These calculated values have been blurred a little, so none is exact

| compound | space group | system | functional | remark | result |
|---|---|---|---|---|---|
| germanium | - | Al on Ge's site next to interstitial Li | approximate HSE06 | - | pair binding energy for a Fermi level at mid-gap 0.36 eV |
| diamond (C) | - | Si atom occupying a C site paired with a Sn atom occupying a C site | approximate HSE06 | Si_C–Sn_C(-2) may not be converged | reaction energy gain for Si_C(0) + Sn_C(0) + 2 e⁻ → Si_C–Sn_C(-2) -1.61 eV |
| β-Ga2O3 | - | Si atom occupying a Ga site beside Li replacing a Ga atom | approximate HSE06 | - | pair binding energy (Li_Ga(-2) + Si_Ga(+1) → Li_Ga–Si_Ga(-1)) 0.75 eV |
| periclase (MgO) | - | Al_Mg-Li_Mg pair | approximate HSE06 | - | binding energy (positive if they attract) (between neutral defects) 6.29 eV |
| baddeleyite-type HfO2 | - | nitrogen substituting for oxygen next to sulfur replacing an oxygen atom | approximate HSE06 | N_O–S_O(+7) has rearranged away from the named sites; N_O–S_O(+7) may not be converged; the host may rearrange around N_O(+6); N_O(+6) may not be converged; S_O(+8) may not be converged; a level of N_O–S_O may be missing | binding energy (Fermi level at the host's own trapped hole's level) -3.15 eV |
| c-BN | - | single B vacancy adjacent to the C_N substitutional defect | approximate HSE06 | C_N–v_B can rearrange into a lower defect | association energy for C_N(-1) + v_B(0) → C_N–v_B(-1) 1.14 eV |
| 4H-SiC | - | single S atom replacing C in the first coordination shell of As substituting for Si | approximate HSE06 | - | binding energy at E_F = the conduction band's bottom 1.13 eV |
| wurtzite GaN | - | F_N-Sc_Ga pair | approximate HSE06 | - | binding energy for all-neutral constituents 0.35 eV |
| α-quartz SiO2 | P3221 | complex of the C_O substitutional defect and As substituting for Si at nearest-neighbour separation | approximate HSE06 | As_Si–C_O(-3) has rearranged away from the named sites; the host may rearrange around As_Si–C_O(-3); As_Si–C_O(-3) may not be converged; As_Si–C_O can rearrange into a lower defect | binding energy (Fermi level at the conduction band's bottom) -0.62 eV |
| silicon | - | one P atom in place of a host Si atom as a nearest neighbour of Bi at a site normally held by Si | approximate HSE06 | - | binding energy (positive if they attract) (Bi_Si(0) + P_Si(+1) + e⁻ → Bi_Si–P_Si(0)) 0.01 eV |
| bixbyite In2O3 | - | F on O's site next to Zr on In's site | approximate HSE06 | - | binding energy evaluated at mid-gap -0.2 eV |
| orthorhombic Si2N2O | - | carbon substituting for nitrogen paired with oxygen replacing a nitrogen atom | approximate HSE06 | C_N–O_N(0) has rearranged away from the named sites | binding energy evaluated at mid-gap 1.11 eV |
| zinc-blende GaAs | F-43m | Si at a site normally held by Ga immediately neighbouring As occupying one Ga site | approximate HSE06 | - | binding energy of the +3 complex -0.78 eV |
| corundum (Al2O3) | - | carbon atom occupying an aluminum site next to interstitial hydrogen | approximate HSE06 | C_Al–H_i(-2) has rearranged away from the named sites | stabilization energy of the pair in C_Al(-1) + H_i(-1) → C_Al–H_i(-2) 3.83 eV |
| HfZrO4 | Pc | nearest-neighbor pair of yttrium in place of one hafnium atom and a fluorine atom occupying an oxygen site, an ordered alloy | approximate HSE06 | - | binding energy (positive if they attract) (F_O(+1) + Y_Hf(-1) → F_O–Y_Hf(0)) 0.27 eV |
| C-type Y2O3 | - | N on O's site next to interstitial H | approximate HSE06 | the host may rearrange around N_O–H_i(+5); N_O–H_i(+5) may not be converged | pair binding energy (N_O(+4) + H_i(+1) → N_O–H_i(+5)) -1 eV |